Estimated by a model fitted to DFT

| compound | theory | remark | work of separation [J/m²] |
|---|---|---|---|
| Ni₃P (100)/TbTe (100) stack | ML-estimated r2SCAN+rVV10 | - | 2.18 |
| P63/mmc NbSe2(0001) on Pm-3m TiRe(111) | ML-estimated r2SCAN+rVV10 | - | 2.51 |
| Ni₃Sn₄ (001)/TiGe₂ (111) stack | ML-estimated r2SCAN+rVV10 | - | 1.69 |
| Co₂MnSn (111)/MgS (100) stack | ML-estimated r2SCAN+rVV10 | this method failed a lab check: work of separation | 1.45 |
| SrF₂ (110)/cubic CdS (100) stack | ML-estimated r2SCAN+rVV10 | - | 0.69 |
| tetragonal YSi₂ (001)/TiIr₃ (100) stack | ML-estimated r2SCAN+rVV10 | - | 6.5 |
| Pm-3m TmTl(110) on Cmc21 Rb2S3(010) | ML-estimated r2SCAN+rVV10 | this method failed a lab check: work of separation | 2.09 |
| KF (100)/MgF₂ (110) stack | ML-estimated r2SCAN+rVV10 | - | 0.56 |
| NbPd₃ (112)/LaZn₅ (0001) stack | ML-estimated r2SCAN+rVV10 | - | 3.5 |
| YCu₅ (101̄0)/Cu₂CdGeS₄ (010) stack | ML-estimated r2SCAN+rVV10 | this method failed a lab check: work of separation | 1.94 |
| TeO₂ (110)/Ag₃AsS₄ (010) stack | ML-estimated r2SCAN+rVV10 | - | 0.44 |
| Pt₂Si₃ (0001)/TiRu (111) stack | ML-estimated r2SCAN+rVV10 | - | 5.2 |
| B-terminated CuAl2-structured Ta₂B (001) with a La (001) overlayer | ML-estimated r2SCAN+rVV10 | this method has passed no lab check, and failed one on pairs that react | 2.79 |
| Fm-3m Co2FeGa(100) on Fd-3m Ge(100) | ML-estimated r2SCAN+rVV10 | this method failed a lab check: work of separation | 3.61 |
| P4/nmm ZrSiSe(001) on I4/m Ti4O5(101) | ML-estimated r2SCAN+rVV10 | - | 1.7 |
| ZrTe₂ (0001)/Cr (100) stack | ML-estimated r2SCAN+rVV10 | - | 1.03 |